Estimates, from a fitted model

Columns: ML-estimated volume modulus [GPa]; ML-estimated linear expansion coefficient [10⁻⁶/K]; ML-estimated formation enthalpy [eV/atom]; ML-estimated atomic volume [Å³]
ZnSO₃ = 52 13 -1.54 12.98
Ti₂AlC₀.₆₁N₀.₃₉ = 153 8 -0.93 13.48
Ge0.95Te0.3O0.7 = 30.7 15 -0.93 20.2
BO = 43.1 10 -2.08 11.31
ZrN₀.₅₀₄O₀.₀₅₆ = 174 7.5 -1.56 15.40
CaFe₂S₄ = 42.3 16 -1.03 20.1
F₀.₇₅Ti₀.₂₅TaNi₆ = 206 11 -0.52 11.66
Sc₂Zr₂O₇ (Fd3̄m) = 180 9 -3.79 12.02
Rb₂PdO₂ = 61 21 -1.21 18.30
YFe₄As₁₂ = 123 11 -0.37 16.68
Nd3B4 = 96 8 -0.52 16.33
CsO₃ = 15.9 40 -0.68 21.4
Mg₀.₇₇Fe₀.₂₃O = 160 11 -2.73 9.59
Cs₆GeTe₅ = 11.7 31 -1.07 47.1
Al₂SnO₅ = 180 7.2 -2.87 10.74
Sr₃Tl₄S₆O₁₅ = 33.9 20 -1.79 17.05
La₄Na₃O₈ = 81 16 -3.08 15.98
Li0.2Mg0.97Ca0.03P2 = 56 11 -0.57 19.85
Si₀.₀₂Pb₀.₉₈F₄ = 29.7 21 -1.87 14.60
Na₄B₁₀H₄S₁₉ = 16.6 22 -0.63 19.67
Cs₂SeBr₆ = 14.1 43 -1.08 34.1
Sm₂MoO₅ = 149 9 -3.19 13.73
Gd₃CoPd₉ = 138 12 -0.73 16.83
Cs0.83Fe1.548Li0.172Se2 = 24.0 23 -0.81 26.6
Cu₂NbO₃(PO₄) = 80 6.7 -2.04 11.98
TcBr (Fm3̄m) = 31.3 22 -0.25 22.6
NiN₂ = 208 9 0.24 8.34
Na₁.₀₃Ca₁.₉₇CdSb₂ = 38.2 18 -0.82 28.4
LaBiSe3 = 53 14 -1.27 28.0
Bi₂C₂O₅ = 52 18 -1.19 14.23
CsLiH₂ = 12.6 30 -0.35 20.2
LaMn₀.₄₂Ga₀.₅₈O₃ = 161 11 -3.03 12.07